# Estimates from a network trained on simulations for possibly hypothetical materials

[ML-r2SCAN+rVV10] CuRhS4 (space group P21/c), (100) surface: vacuum work function = 5.21 eV